Machine-learning estimates, not calculations

Task: estimate the surrogate r2SCAN+rVV10 result for KPrS₂(101̄4) with a Ti₂AlC(0001) overlayer (remark: this method failed a lab check: work of separation).
Answer: W_sep 1.54 J/m²

Task: estimate the surrogate r2SCAN+rVV10 result for Ba₂BiSbO₆(0001) with an InS(101) overlayer.
Answer: W_sep 0.89 J/m²

Task: estimate the surrogate r2SCAN+rVV10 result for P6/mmm TiB2(10-12) on P63/mmc WB2(0001).
Answer: W_sep 5.22 J/m²

Task: estimate the surrogate r2SCAN+rVV10 result for Ti₃AlC(100) with a NbAs(101) overlayer.
Answer: W_sep 2.99 J/m²

Task: estimate the surrogate r2SCAN+rVV10 result for LiGa(111) with a CuSe₂(010) overlayer.
Answer: W_sep 1.94 J/m²

Task: estimate the surrogate r2SCAN+rVV10 result for PtCoO₂(0001) with a Ni₂Si(001) overlayer.
Answer: W_sep 5.72 J/m²

Q: What does surrogate r2SCAN+rVV10 give for Be(101̄1) with a WC(101̄1) overlayer?
A: The W_sep is 4.3 J/m².

Task: estimate the surrogate r2SCAN+rVV10 result for Fm-3m ThN(111) on Fm-3m LaH2(111).
Answer: W_sep 2.12 J/m²

Task: estimate the surrogate r2SCAN+rVV10 result for P-3m1 MgBr2(0001) on R-3 MgPSe3(0001).
Answer: W_sep 0.23 J/m²

Q: What does surrogate r2SCAN+rVV10 give for K(110)/aluminium diboride-type YB₂(101̄1) (remark: this method has passed no lab check, and failed one on pairs that react)?
A: The W_sep is 0.77 J/m².

Q: What does surrogate r2SCAN+rVV10 give for RbHoO₂(101̄4) with a Ti₅Te₄(100) overlayer (remark: this method failed a lab check: work of separation)?
A: The W_sep is 0.33 J/m².

Q: What does surrogate r2SCAN+rVV10 give for R-3m Ti8C5(01-12) on F-43m CdS(100) (remark: this method failed a lab check: work of separation)?
A: The W_sep is 2.58 J/m².